| crystal | symmetry | case | theory | remark | result |
|---|---|---|---|---|---|
| glassy Zr59B41 | - | - | ML-r2SCAN | a learned potential made the glass; the modulus is about 15% above a fully relaxed glass's | elastic modulus (E) 138 GPa |
| Ni2Nb4Hf3Te2S4 | #156 | (11-20) surface plane | ML-r2SCAN | - | E_surf 1.34 J m-2 |
| Sn3Mo on amorphous Al2O3 | - | - | ML-r2SCAN | a learned potential made the glass; this method failed a lab check | eWF 4.28 eV |
| Ag4Mg4Ba5 | #87 | - | ML-r2SCAN | - | shear modulus G 8.7 GPa |